# A fitted model's guesses for real and hypothetical materials

Task: estimate the ML-r2SCAN and HSE06 result for orthorhombic Ca2Cu3O5 (Cmmm, No. 65).
Answer: static dielectric constant κ 12.6

Task: estimate the ML-r2SCAN result for the α-Ga2O3(11-20)/Yb interface.
Answer: specific interfacial energy -6.83 J/m^2